Output of a DFT surrogate for possibly hypothetical materials (not first-principles results)

Calculations on the point defect Br$_{\mathrm{Se}}$ in IrSbSe (#198) with ML-r2SCAN with HSE06 band edges (remark: further charges may be stable) yield a donor level (0/+) above E$_v$ of 1.77 eV.

With ML-r²SCAN, we obtain for AlF$_6$NaZn (#63) a heat of formation of -3.29 eV atom⁻¹.